# Estimates from a network trained on simulations for materials that may not exist

[ML-r2SCAN with HSE06's shift] amorphous Y0.66In0.29Zr0.05O0.7N0.55 (remark: a learned potential made the glass; this method failed a lab check): estimated Tauc gap = 2.71 eV
[ML-r2SCAN with HSE06's shift] amorphous ZnO-GeO2-WO3 (molar ratio 78:14:8) (remark: a learned potential made the glass; this method failed a lab check): estimated Tauc gap = 3.12 eV
[ML-r2SCAN with HSE06's shift] amorphous BaO-P2O5 (molar ratio 79.5:20.5) (remark: a learned potential made the glass; this method failed a lab check): estimated Tauc gap = 5.32 eV
[ML-r2SCAN with HSE06's shift] amorphous Ge55S20As19Sb6 (remark: a learned potential made the glass; this method failed a lab check): estimated Tauc gap = 0.43 eV
[ML-r2SCAN with HSE06's shift] amorphous SiO2-GeO2-Al2O3 (molar ratio 70.1:26.8:3.1) (remark: a learned potential made the glass; this method failed a lab check): estimated Tauc gap = 5.86 eV
[ML-r2SCAN with HSE06's shift] amorphous Sn75B25 oxynitride with 46% N (remark: a learned potential made the glass; this method failed a lab check): estimated Tauc gap = 2.06 eV
[ML-r2SCAN with HSE06's shift] amorphous Te47Ge40S9Se4 (remark: a learned potential made the glass; this method failed a lab check): estimated Tauc gap = 0.50 eV
[ML-r2SCAN with HSE06's shift] amorphous Ta66Ag34 oxide (remark: a learned potential made the glass; this method failed a lab check): estimated Tauc gap = 4.08 eV
[ML-r2SCAN with HSE06's shift] amorphous Se52Si25Zr23 oxide (remark: a learned potential made the glass; this method failed a lab check): estimated Tauc gap = 4.80 eV
[ML-r2SCAN with HSE06's shift] amorphous SrO-Al2O3-P2O5 (molar ratio 76.5:17.9:5.6) (remark: a learned potential made the glass; this method failed a lab check): estimated Tauc gap = 4.82 eV
[ML-r2SCAN with HSE06's shift] amorphous Te19Al7Se74 (remark: a learned potential made the glass; this method failed a lab check): estimated Tauc gap = 1.06 eV
[ML-r2SCAN with HSE06's shift] amorphous HfO2-SiO2-P2O5 (molar ratio 70.9:23.3:5.8) (remark: a learned potential made the glass; this method failed a lab check): estimated Tauc gap = 5.82 eV